Crystal  Space group  System  Functional  E_form [eV]
Co-Ni-Pt compound Co₂NiPt₂  P4/m  neutral v_Co, Co-rich  ML-r²SCAN  1.48
Sc8PtAu2  C2/m  neutral Pt vacancy, Pt-rich  ML-r²SCAN  4.36